Formula & Space group & Method & Average electron effective mass [m_0] \\
\hline
NH4YbP2O7 & P21/c & ML-r²SCAN & 43 \\